Mg2Rb3F7 (P1, triclinic) | ML-r²SCAN | energy offset between the first and second valence bands: 0.004 eV
SnAgBrCl2 (C2, monoclinic) | ML-r²SCAN+rVV10 | energy offset between the first and second valence bands: 0.298 eV
BaCdGeO4 (Pbcm) | ML-r²SCAN | energy offset between the first and second valence bands: 0.002 eV
ScPr2Br9 (P6_3/m, hexagonal) | ML-r²SCAN+rVV10 | energy offset between the first and second valence bands: 0.007 eV
LiLaSrSe3 (Pnma, orthorhombic) | ML-r²SCAN | energy offset between the first and second valence bands: 0.002 eV
AuBiNb6Ba11S30 (C2/m, monoclinic) | ML-r²SCAN+rVV10 | energy offset between the first and second valence bands: 0.012 eV
Ga4In3TlO12 (P3, trigonal) | ML-r²SCAN | energy offset between the first and second valence bands: 0.003 eV
K2Sc2SnSe6 (R-3) | ML-r²SCAN+rVV10 | energy offset between the first and second valence bands: 0.002 eV
Ba6Sr3Sc2In4O18 (C2) | ML-r²SCAN | energy offset between the first and second valence bands: 0.006 eV
Cs2Bi2Ru2O7 (P-3m1) | ML-r²SCAN | energy offset between the first and second valence bands: 0.009 eV
BiSc3In4O12 (R32, rhombohedral) | ML-r²SCAN | energy offset between the first and second valence bands: 0.742 eV
C12H12Fe4O2Se (P-1, triclinic) | ML-r²SCAN+rVV10 | energy offset between the first and second valence bands: 0.004 eV